amorphous Al64Zr36 oxynitride with 35% N; ML-r2SCAN+rVV10 (remark: a learned potential made the glass); per-atom formation energy: -2.65 eV per atom